These calculated values have been blurred a little, so none is exact

approximate HSE06 gives the nearest-neighbour pair of the Hf_Si substitutional defect and Si at a site normally held by N in beta-Si3N4 (space group P63/m) a fixed-charge binding energy (q = +1) of 0.02 eV. approximate HSE06 predicts that a nearest-neighbor pair of hafnium substituting for zirconium and substitutional fluorine on the oxygen sublattice in monoclinic ZrO2 (space group P21/c) has a complex binding energy for total charge 0 of -0.14 eV.